Approximate values from a learned model (not simulated directly)

compound, functional, interface energy [J m⁻²]
AuIn2 on top of β-Ga2O3(001), ML-r²SCAN, 1.3
SrVO3 on top of 3C-SiC(001), ML-r²SCAN, -1.2
Ga on top of CdTe(001), ML-r²SCAN, 0.5
RhSi on top of β-Ga2O3(100), ML-r²SCAN, 1.2
Ti3Cu4 on InGaAs2(110), ML-r²SCAN, -0.2
Ta2Si on top of AlGaSb2(110), ML-r²SCAN, 1.4
ScNi on Ge(111), ML-r²SCAN, -0.7
Cr3Ga on InGaP2(001), ML-r²SCAN, 1.2
HfRh3 on top of diamond(001), ML-r²SCAN, 4.0
"Pt3In on top of Si(111), with Mg segregated at the interface", ML-r²SCAN, -1.1
Nb5Si3 on 4H-SiC(0001), ML-r²SCAN, 2.5
Au3Cu on top of F-terminated diamond(001), ML-r²SCAN, -3.4
ScNiSi on top of 3C-SiC(110), ML-r²SCAN, 2.1
CuTe on top of AlSb(001), ML-r²SCAN, 0.3
V2C on top of Si(001), ML-r²SCAN, 1.5
HfN on top of InAlAs2(001), ML-r²SCAN, 1.0
Y5Si3 on top of InAlP2(001), ML-r²SCAN, -1.1
Sn on top of BAs(110), ML-r²SCAN, 0.9
IrSi on 3C-SiC(001), ML-r²SCAN, 1.5
TiB on top of InAlAs2(110), ML-r²SCAN, 1.3
RhGe on top of 3C-SiC(110), ML-r²SCAN, 1.9
CaPb3 on top of SiGe(110), ML-r²SCAN, 0.5
PtSb on top of 4H-SiC(0001), ML-r²SCAN, 1.0
TaPd2 on top of AlGaSb2(110), ML-r²SCAN, 0.2